Surrogate-model predictions

formula & space group & case & theory & remark & result \\
\hline
monoclinic HfO2 & P21/c & W on Hf's site next to interstitial Cu & ML-predicted HSE06 & - & binding energy ((W_Hf-Cuᵢ)[+4] from W_Hf[+2] + Cuᵢ[+2], energy cost of separating the pair) -0.71 eV \\
α-quartz SiO₂ & #154 & pair made of Cu in an interstitial position and a Zn-for-Si substitution & ML-predicted HSE06 & shallow levels aren't counted & E(+1/0) - E_VBM 2.25 eV \\
monoclinic ZrO₂ & - & pair made of a Ba-for-Zr substitution and an As-for-Zr substitution & ML-predicted HSE06 & shallow levels aren't counted & E(-1/-3) - E_VBM 3.65 eV \\
h-BN & - & pair made of a W-for-B substitution and a Sc-for-B substitution & surrogate HSE06 & shallow levels aren't counted & E(-1/-2) - E_VBM 5.47 eV \\
ordered Hf₀.₅Zr₀.₅O₂ & #7 & pair made of a Na-for-Hf substitution and a Mg-for-Hf substitution, ordered alloy structure & ML-predicted HSE06 & - & binding energy ((Mg_Hf-Na_Hf)[-5] from Mg_Hf[-2] + Na_Hf[-3], energy cost of separating the pair) -0.79 eV \\
wurtzite AlN & P63mc & Nb on Al's site next to interstitial Na & surrogate HSE06 & shallow levels aren't counted & donor ionization energy (+1/0) 1.03 eV \\
SiC & #216 & Coᵢ diffusion, 3C, q = +2 & ML-r²SCAN & - & migration barrier 2.43 eV \\
Al2O3 & C2/m & S migration by the interstitial mechanism, θ-phase, charge +2 & ML-HSE06 & - & migration barrier 0.8 eV \\
diamond cubic Si & #227 & pair made of Na in an interstitial position and Na in an interstitial position & surrogate HSE06 & - & binding energy (EF at the VBM, energy cost of separating the pair) -0.36 eV \\
beta-Ga2O3 & C2/m & Sc on Ga's site next to interstitial vanadium (V, which isn't a vacancy) & ML-HSE06 & - & binding energy (EF at the CBM, energy cost of separating the pair) 0.22 eV \\
alpha-quartz GeO2 & P3121 & Mo on Ge's site next to S on O's site & ML-predicted HSE06 & - & binding energy ((Mo_Ge-S_O)[0] from Mo_Ge[0] + S_O[0], energy cost of separating the pair) 0.47 eV \\